Machine-learning estimates, not calculations

Calculations on a complex of an Al-for-Hf substitution and a native O interstitial in baddeleyite-type HfO₂ with ML-estimated hybrid DFT (HSE06) yield a binding energy (positive if they attract) (Al_Hf(-1) + O_i(+2) → Al_Hf–O_i(+1)) of 1.69 eV.
With ML-predicted hybrid DFT (HSE06), we obtain for a complex of a Sr-for-Si substitution and an interstitial N atom in 4H-SiC (P6₃mc, hexagonal) a binding energy (positive if they attract) (between neutral defects) of 1.72 eV.
With ML-predicted hybrid DFT (HSE06), we obtain for a complex of an As-for-Ga substitution and a Sc-for-Ga substitution in α-GaN (remark: shallow levels aren't counted) a transition level above valence band (+2/0) of 2.46 eV.
Calculations on a complex of a B-for-Ga substitution and a Cl-for-O substitution in beta-Ga₂O₃ with ML-predicted hybrid DFT (HSE06) (remark: shallow levels aren't counted) yield a transition level above valence band (+2/+1) of 0.13 eV.
With estimated hybrid DFT (HSE06), we obtain for interstitial C next to interstitial vanadium (V, which isn't a vacancy) in diamond cubic Si (Fd-3m) (remark: shallow levels aren't counted) a transition level below conduction band (+1/0) of 0.37 eV.
With ML-DFT (r2SCAN), we obtain for migration of the S interstitial in garnet Al₅Y₃O₁₂ (Ia-3d, cubic) (neutral charge state) a migration barrier of 0.95 eV.
With ML-predicted hybrid DFT (HSE06), we obtain for a complex of an Ag-for-Zr substitution and a Sc-for-Hf substitution in ordered Hf₀.₅Zr₀.₅O₂ (Pc, monoclinic) (long-range-ordered alloy) a binding energy (positive if they attract) (Ag_Zr(-1) + Sc_Hf(-1) → Ag_Zr–Sc_Hf(-2)) of 0.2 eV.
With ML-predicted hybrid DFT (HSE06), we obtain for the Te–vacancy pair moving on the O sublattice in tetragonal ZrO₂ (P4₂/nmc, tetragonal) (2+ charge state) a migration barrier of 2.35 eV.
With estimated DFT (r2SCAN), we obtain for migration of the Re interstitial in diamond-cubic C (Fd-3m, cubic) (neutral charge state) a migration barrier of 2.86 eV.
Calculations on a complex of an interstitial Co atom and an interstitial Na atom in ZnGaInO₄ (P2/m, monoclinic) (long-range-ordered alloy) with ML-estimated hybrid DFT (HSE06) yield a binding energy (positive if they attract) (Co_i(+2) + Na_i(+1) → Co_i–Na_i(+3)) of -0.57 eV.
Calculations on a complex of an interstitial F atom and an interstitial Li atom in diamond-cubic Ge with ML-predicted hybrid DFT (HSE06) yield a binding energy (positive if they attract) (between neutral defects) of 1.3 eV.
With ML-predicted hybrid DFT (HSE06), we obtain for a complex of a Lu-for-Ce substitution and an interstitial Ni atom in ceria (CeO₂) (remark: shallow levels aren't counted) a transition level above valence band (0/-1) of 2.69 eV.
Calculations on a complex of a Na-for-Al substitution and a P-for-O substitution in α-Al₂O₃ with surrogate hybrid DFT (HSE06) (remark: shallow levels aren't counted) yield a transition level above valence band (+4/+3) of 1.08 eV.
With ML-predicted hybrid DFT (HSE06), we obtain for a complex of a Cl-for-O substitution and a S-for-O substitution in tetragonal rutile SnO₂ a binding energy (positive if they attract) (Fermi level at the valence band's top) of -1.31 eV.
With ML-estimated DFT (r2SCAN), we obtain for migration of the Cd interstitial in hexagonal BN (P6₃/mmc, hexagonal) (neutral charge state) a migration barrier of 0.07 eV.
With estimated hybrid DFT (HSE06), we obtain for a complex of a Sc-for-Ga substitution and an interstitial Cl atom in GaSb-I (remark: shallow levels aren't counted) a transition level above valence band (+1/-1) of 0.37 eV.